{"formula": "Rb3AsBr2", "sg": "I4/mmm", "xc": "ML-r2SCAN+rVV10", "CBM effective mass [m_0]": 0.51}
{"formula": "As2Ba2O8Sr", "sg": "R-3m, rhombohedral", "xc": "ML-r²SCAN", "CBM effective mass [m_0]": 0.43}
{"formula": "C8H5FO4", "sg": "P21/m, monoclinic", "xc": "ML-r2SCAN+rVV10", "CBM effective mass [m_0]": 4.6}
{"formula": "Ba7MgCd2O10", "sg": "Cm", "case": "carriers: electrons", "xc": "ML-HSE06 with spin-orbit coupling where it matters, over all directions", "CBM effective mass [m_0]": 0.58}
{"formula": "BaCu2MnO6Ra2", "sg": "Pnma, orthorhombic", "xc": "ML-r2SCAN+rVV10", "CBM effective mass [m_0]": 1.21}
{"formula": "Br6Cl2Ge2Pd", "sg": "P-3, trigonal", "xc": "ML-r2SCAN+U+rVV10", "CBM effective mass [m_0]": 4.1}
{"formula": "N5PTiY2", "sg": "Cmc21, orthorhombic", "xc": "ML-r²SCAN", "CBM effective mass [m_0]": 0.77}
{"formula": "Zn2InAgTe3S", "sg": "P-1", "xc": "ML-r2SCAN+rVV10", "CBM effective mass [m_0]": 0.134}
{"formula": "Ca2Co3InO8", "sg": "R3m, rhombohedral", "xc": "ML-r²SCAN", "CBM effective mass [m_0]": 1.77}
{"formula": "Cl4OOsRb", "sg": "C2/m, monoclinic", "xc": "ML-r2SCAN+rVV10", "CBM effective mass [m_0]": 6.5}
{"formula": "CeLi7O6", "sg": "R3, rhombohedral", "xc": "ML-r2SCAN+U", "CBM effective mass [m_0]": 24.8}
{"formula": "Ba2Li3Mn6S11Tl3", "sg": "P-1, triclinic", "xc": "ML-r2SCAN+rVV10", "CBM effective mass [m_0]": 3.3}